Estimates for ideal, clean interfaces

Q: What does ML-estimated r2SCAN+rVV10 give for YIr2(110) [Fd-3m] on a SrN2O6(110) [Pa-3] substrate (remark: this method failed a lab check: work of separation)?
A: The work per unit area to separate the interface into two free surfaces is 1.72 J/m².

Q: What does ML-estimated r2SCAN+rVV10 give for FePd(001) [P4/mmm] on an YN(100) [Fm-3m] substrate (remark: this method failed a lab check: work of separation)?
A: The work per unit area to separate the interface into two free surfaces is 2.48 J/m².

Q: What does ML-estimated r2SCAN+rVV10 give for P63/mmc Dy(10-10) on Fm-3m RbF(100) (remark: this method failed a lab check: work of separation)?
A: The work per unit area to separate the interface into two free surfaces is 0.56 J/m².

Task: estimate the ML-estimated r2SCAN+rVV10 result for Mo3Ge(100) [Pm-3n] on an Ir4Si5(001) [P21/m] substrate.
Answer: work per unit area to separate the interface into two free surfaces 3.98 J/m²

Q: What does ML-estimated r2SCAN+rVV10 give for SnO2(100) [P42/mnm] on a ZrOS(110) [P213] substrate?
A: The work per unit area to separate the interface into two free surfaces is 0.95 J/m².

Q: What does ML-estimated r2SCAN+rVV10 give for Pb(100) [Fm-3m] on a ZnGa2S4(100) [I-4] substrate (remark: this method failed a lab check: work of separation)?
A: The work per unit area to separate the interface into two free surfaces is 0.43 J/m².

Task: estimate the ML-estimated r2SCAN+rVV10 result for a film of Cu3Au(111) on NaTaO3(010) (remark: this method failed a lab check: a work of adhesion's change between two substrates).
Answer: reversible work per unit area to separate the interface into two free surfaces 0.61 J/m²

Q: What does ML-estimated r2SCAN+rVV10 give for P-3m1 CaMg2As2(10-11) on P-3m1 BaMg2P2(10-11)?
A: The work per unit area to separate the interface into two free surfaces is 1.09 J/m².